Estimated by a model fitted to DFT

tetragonal SnO(001) grown on NaCl-type NaH(100) / surrogate r²SCAN+rVV10 / ideal work of separation (W_sep) 0.2 J/m^2
cubic BaF2(111) grown on cubic BeSe(111)A / surrogate r²SCAN+rVV10 / ideal work of separation (W_sep) 0.7 J/m^2
cubic LuPd(110) grown on fluorite-type PrH2(111) / surrogate r²SCAN+rVV10 / ideal work of separation (W_sep) 1.5 J/m^2
Pm-3m Sc3InN(110) on Fd-3m La2Hf2O7(110) / surrogate r²SCAN+rVV10 (remark: this method failed a lab check: work of separation) / ideal work of separation (W_sep) 1.5 J/m^2
orthorhombic PtSi(100) grown on D03 Fe3Al(100) / surrogate r²SCAN+rVV10 / ideal work of separation (W_sep) 4 J/m^2
β-CdUO4(010) grown on tetragonal RuIn3(001) / surrogate r²SCAN+rVV10 / ideal work of separation (W_sep) 0.9 J/m^2
half-Heusler TmNiSb(110) grown on orthorhombic SnS(100) / surrogate r²SCAN+rVV10 / ideal work of separation (W_sep) 1.2 J/m^2
hexagonal Cd(0001) grown on antiperovskite Sr3BiN(110) / surrogate r²SCAN+rVV10 (remark: this method failed a lab check: work of separation) / ideal work of separation (W_sep) 1.1 J/m^2
α-Ta(110) grown on monoclinic Gd3BiO3(20-1) / surrogate r²SCAN+rVV10 (remark: this method failed a lab check: work of separation) / ideal work of separation (W_sep) 2.9 J/m^2
tetragonal NbP(101) grown on cubic LaPd3(100) / surrogate r²SCAN+rVV10 / ideal work of separation (W_sep) 3.4 J/m^2
NiAl(110) bonded to WSi2(101) (molybdenum disilicide structure) / surrogate r²SCAN+rVV10 (remark: this method has passed no lab check, and failed one on pairs that react) / separation work 3.5 J/m^2
monoclinic MoO2(100) grown on bcc Cr(100) / surrogate r²SCAN+rVV10 / ideal work of separation (W_sep) 2.5 J/m^2
α-Ti3AlC2(0001) grown on hexagonal Zr5Al3C(0001) / surrogate r²SCAN+rVV10 / ideal work of separation (W_sep) 3.7 J/m^2
tetragonal Ba2Nb5O9(001) grown on rock-salt LiF(100) / surrogate r²SCAN+rVV10 (remark: this method failed a lab check: work of separation) / ideal work of separation (W_sep) 1 J/m^2
α-Ti3AlC2(0001) grown on C15 NdMg2(111) / surrogate r²SCAN+rVV10 / ideal work of separation (W_sep) 2.8 J/m^2
cubic YIr2(110) grown on bcc Li(110) / surrogate r²SCAN+rVV10 / ideal work of separation (W_sep) 2.7 J/m^2
orthorhombic TiGe2(010) grown on rhombohedral ZnPdF6(0001) / surrogate r²SCAN+rVV10 (remark: this method failed a lab check: work of separation) / ideal work of separation (W_sep) 3.5 J/m^2
cubic RuS2(100) grown on δ-UO3(100) / surrogate r²SCAN+rVV10 / ideal work of separation (W_sep) 1 J/m^2
cubic Pd3Sn(100) grown on orthorhombic GeSe(100) / surrogate r²SCAN+rVV10 (remark: this method failed a lab check: work of separation) / ideal work of separation (W_sep) 1.9 J/m^2
trigonal CaZn2As2(10-11) grown on rhombohedral NaInSe2(10-14) / surrogate r²SCAN+rVV10 / ideal work of separation (W_sep) 0.6 J/m^2
hexagonal SrAgP(10-14) grown on CdSb-type ZnAs(001) / surrogate r²SCAN+rVV10 / ideal work of separation (W_sep) 0.8 J/m^2
Pm-3m SrTiO3(100) on I41/a BaMoO4(112) / surrogate r²SCAN+rVV10 / ideal work of separation (W_sep) 0.8 J/m^2
cubic Ge(100) grown on cation-ordered rock-salt Li3NbO4(100) / surrogate r²SCAN+rVV10 / ideal work of separation (W_sep) 0.5 J/m^2
P42/mnm FeGa3(001) on Fm-3m BaO(100) / surrogate r²SCAN+rVV10 / ideal work of separation (W_sep) 1.1 J/m^2